Machine-learning estimates, not calculations

Within ML-predicted r2SCAN+rVV10, Fm-3m YB12(111) on Pm-3m NiAl(111) is found to have a work of separation W_sep of 4.2 J m⁻².
Within ML-predicted r2SCAN+rVV10, a cubic TbMg(111)/hexagonal Re(0001) junction is found to have a work of separation W_sep of 3.2 J m⁻².
an orthorhombic IrGe(011)/orthorhombic HfSi(001) junction was studied in ML-predicted r2SCAN+rVV10, where its work of separation W_sep equals 2.7 J m⁻².
a cubic YPt2(110)/orthorhombic Sr2GeSe4(010) junction was studied in ML-predicted r2SCAN+rVV10 (remark: this method failed a lab check: work of separation), where its work of separation W_sep equals 1.2 J m⁻².
a cubic ZnGa2O4(110)/tetragonal AlInAs2(100) [zincblende (110)] junction was studied in ML-predicted r2SCAN+rVV10, where its work of separation W_sep equals 1.7 J m⁻².
Within ML-predicted r2SCAN+rVV10, a cubic ZrW2(111)/cubic V3Ge(110) junction is found to have a work of separation W_sep of 5.8 J m⁻².
a rhombohedral HgIn(10-14)/trigonal PdTe2(0001) junction was studied in ML-predicted r2SCAN+rVV10, where its work of separation W_sep equals 0.9 J m⁻².
a cubic Co2FeAl(100)/cubic ZrCoBi(110) junction was studied in ML-predicted r2SCAN+rVV10 (remark: this method failed a lab check: work of separation), where its work of separation W_sep equals 3.1 J m⁻².
Within ML-predicted r2SCAN+rVV10, LiGaO2(010) covered by Fe(110) (remark: this method failed a lab check: a work of adhesion's change between two substrates) is found to have a work of separation W_sep of 2 J m⁻².
Within ML-predicted r2SCAN+rVV10, Pna21 BeSiN2(010) on Fm-3m Li2S(111) is found to have a work of separation W_sep of 1.1 J m⁻².
Within ML-predicted r2SCAN+rVV10, a hexagonal Ru(10-10)/tetragonal MgH2(110) junction (remark: this method failed a lab check: work of separation) is found to have a work of separation W_sep of 2.7 J m⁻².
a cubic YIr2(110)/orthorhombic ScGe(001) junction was studied in ML-predicted r2SCAN+rVV10, where its work of separation W_sep equals 3.9 J m⁻².
Within ML-predicted r2SCAN+rVV10, P63/mmc Re(0001) on Pnma Nb2C(100) is found to have a work of separation W_sep of 4 J m⁻².
Cmcm BaPd(111) on Pm-3m TbMg(100) was studied in ML-predicted r2SCAN+rVV10, where its work of separation W_sep equals 1.7 J m⁻².
an orthorhombic Ru4Si3(010)/orthorhombic Pd2B(101) junction was studied in ML-predicted r2SCAN+rVV10, where its work of separation W_sep equals 3.7 J m⁻².
Within ML-predicted r2SCAN+rVV10, Pm-3m ScPd3(110) on I4/mmm Tb2O2Te(103) (remark: this method failed a lab check: work of separation) is found to have a work of separation W_sep of 1.8 J m⁻².
Cu(111) on SrVO3(110) (cubic perovskite structure) was studied in ML-predicted r2SCAN+rVV10 (remark: this method has passed no lab check, and failed one on pairs that react), where its work of separation W_sep equals 1.1 J m⁻².
Within ML-predicted r2SCAN+rVV10, an orthorhombic AlInN2(100) [wurtzite (11-20)]/tetragonal BaWO4(001) junction is found to have a work of separation W_sep of 1.8 J m⁻².
a tetragonal Zr3Te(110)/cubic ZrRu(110) junction was studied in ML-predicted r2SCAN+rVV10, where its work of separation W_sep equals 3.6 J m⁻².
a monoclinic Ta6S(100)/hexagonal MoP(10-11) junction was studied in ML-predicted r2SCAN+rVV10, where its work of separation W_sep equals 3.7 J m⁻².
Within ML-predicted r2SCAN+rVV10, an orthorhombic RuB2(001)/cubic Co2MnSn(100) junction is found to have a work of separation W_sep of 4.7 J m⁻².
Within ML-predicted r2SCAN+rVV10, a trigonal Ti6O(0001)/rhombohedral Pt3Te4(0001) junction is found to have a work of separation W_sep of 2.5 J m⁻².
Within ML-predicted r2SCAN+rVV10, a cubic Mo3Ge(100)/cubic Fe(100) junction is found to have a work of separation W_sep of 4 J m⁻².
Within ML-predicted r2SCAN+rVV10, a cubic Cu(100)/hexagonal ZrB2(11-20) junction is found to have a work of separation W_sep of 3.6 J m⁻².